Surrogate-model predictions

At the ML-predicted r²SCAN+rVV10 level, a film of tetragonal NbIr(110) on cubic TiN(100) shows an ideal work of separation of 3 J/m^2.
At the ML-predicted r²SCAN+rVV10 level, F-43m SiC(110) on I4/mmm Ba2PbO4(001) shows an ideal work of separation of 2.7 J/m^2.
At the ML-predicted r²SCAN+rVV10 level, a film of hexagonal LiPd(10-10) on tetragonal Gd2BiO2(001) shows an ideal work of separation of 2.7 J/m^2.
At the ML-predicted r²SCAN+rVV10 level, a film of monoclinic ScNbO4(110) on rhombohedral InF3(10-14) shows an ideal work of separation of 2.3 J/m^2.
According to ML-predicted r²SCAN+rVV10, a film of cubic Al(100) on hexagonal ZrB2(11-20) has an ideal work of separation of 3.2 J/m^2.
At the ML-predicted r²SCAN+rVV10 level, a film of tetragonal TiAl3(001) on cubic YbHg(110) shows an ideal work of separation of 2.3 J/m^2.
According to ML-predicted r²SCAN+rVV10, CuPd(110) on MoB(112) (α-MoB structure) (remark: this method has passed no lab check, and failed one on pairs that react) has an ideal work of separation of 3.9 J/m^2.
According to ML-predicted r²SCAN+rVV10, a film of monoclinic CuAl(11-2) on rhombohedral NdAlO3(10-14) (remark: this method failed a lab check: work of separation) has an ideal work of separation of 1.4 J/m^2.
According to ML-predicted r²SCAN+rVV10, Pm-3m KZnF3(110) on R-3m RbYS2(10-14) has an ideal work of separation of 0.5 J/m^2.
At the ML-predicted r²SCAN+rVV10 level, a film of hexagonal InN(11-20) on tetragonal Ga2AsP(100) [zincblende (110)] shows an ideal work of separation of 1.4 J/m^2.
According to ML-predicted r²SCAN+rVV10, a film of hexagonal MoN(11-20) on rhombohedral CaPtF6(01-12) (remark: this method failed a lab check: work of separation) has an ideal work of separation of 2.3 J/m^2.
At the ML-predicted r²SCAN+rVV10 level, a film of orthorhombic YGe3(010) on orthorhombic SrTa2O6(100) (remark: this method failed a lab check: work of separation) shows an ideal work of separation of 1.5 J/m^2.
At the ML-predicted r²SCAN+rVV10 level, a film of cubic SmRh(100) on orthorhombic GeAsSe(001) (remark: this method failed a lab check: work of separation) shows an ideal work of separation of 2.2 J/m^2.
According to ML-predicted r²SCAN+rVV10, a film of cubic ThTe(100) on cubic ScPt3(100) has an ideal work of separation of 5.7 J/m^2.
According to ML-predicted r²SCAN+rVV10, a film of tetragonal HgCdTe2(001) [zincblende (100)] on cubic MgO(100) has an ideal work of separation of 0.3 J/m^2.
At the ML-predicted r²SCAN+rVV10 level, a film of hexagonal FeSn(0001) on cubic MgAg(110) shows an ideal work of separation of 2.4 J/m^2.